Machine-learning estimates, not calculations

## monoclinic HfO2 (space group P21/c), Si on Hf's site next to interstitial vanadium (V, which isn't a vacancy)
surrogate HSE results
binding energy of the complex for (Si$_{Hf}$–vanadium$_{i}$)[+1] from Si$_{Hf}$[0] + vanadium$_{i}$[+1] (isolated defects minus complex): 1.36 eV

## 4H-SiC, F on the C site complexed with a C interstitial (F$_{C}$–C$_{i}$)
ML-predicted HSE results
binding energy of the complex for (F$_{C}$–C$_{i}$)[+1] from F$_{C}$[+1] + C$_{i}$[0] (isolated defects minus complex): 4.32 eV

## wurtzite GaN, S on the N site complexed with Cr in an interstitial position (S$_{N}$–Cr$_{i}$)
surrogate HSE results
binding energy of the complex for neutral pair from neutral constituents (isolated defects minus complex): 0.1 eV

## ordered Hf$_{0.5}$Zr$_{0.5}$O$_{2}$ (space group Pc), Ge on the Hf site complexed with an O vacancy defect (Ge$_{Hf}$–Vac$_{O}$), atomically ordered alloy
ML-HSE results
binding energy of the complex for neutral pair from neutral constituents (isolated defects minus complex): 1.64 eV

## Si-I, Pt on a lattice site complexed with Cu in an interstitial position (Pt$_{Si}$–Cu$_{i}$)
ML-HSE results
binding energy of the complex for (Pt$_{Si}$–Cu$_{i}$)[+1] from Pt$_{Si}$[0] + Cu$_{i}$[+1] (isolated defects minus complex): 0.49 eV